Approximate values from a learned model for real and hypothetical materials (not first-principles results):

the InAs(100)/Zr5Si3 interface was studied in ML-DFT (r2SCAN), where its specific interface energy γi equals -0.1 J m⁻².

Within ML-DFT (r2SCAN), the Cd2SeTe(001)/ZrVSi interface is found to have a specific interface energy γi of -0.1 J m⁻².

Within ML-DFT (r2SCAN), the AlSb(110)/Au3In interface is found to have a specific interface energy γi of 0.2 J m⁻².

the GaN(0001)/Ru2P interface was studied in ML-DFT (r2SCAN), where its specific interface energy γi equals 1.7 J m⁻².

the GaN(0001)/TaPt2 interface was studied in ML-DFT (r2SCAN), where its specific interface energy γi equals 1.9 J m⁻².

the AlP(110)/PtSn interface was studied in ML-DFT (r2SCAN), where its specific interface energy γi equals 0.9 J m⁻².

the AlN(0001)/C49-TiSi2 interface was studied in ML-DFT (r2SCAN), where its specific interface energy γi equals 2.0 J m⁻².

the O-terminated diamond(110)/TiH2 interface was studied in ML-DFT (r2SCAN), where its specific interface energy γi equals -4.2 J m⁻².